Compound & Space group & Theory & Directionally averaged lattice thermal conductivity κ$_l$ at room temperature for a monoisotopic composition (Peierls–Boltzmann equation, r2SCAN) [W/m·K] \\
\hline
Bi$_6$SnGa$_2$Te$_{10}$ & P2$_1$ & ML-r²SCAN & 0.64 \\
NbCu$_{16}$P$_{15}$N$_{32}$ & I$\bar{4}$ & ML-r²SCAN & 6.0 \\